Machine-learning estimates, not calculations

Formula  Case  Theory  Remark  Result
monoclinic HfO2  interstitial Cr atom and N on the O sublattice side by side  surrogate HSE06  -  binding energy for N_O(-1) + Cr_i(-2) → N_O–Cr_i(-3) -0.22 eV
4H-SiC  As_C–V_C complex in the +1 charge state  ML-r2SCAN  -  migration enthalpy 5.12 eV
monoclinic ZrO2  Mg replacing a Zr atom beside Ca substituting for Zr  ML-estimated HSE06  shallow levels aren't counted  transition level for -2/-4 relative to the VBM 2.05 eV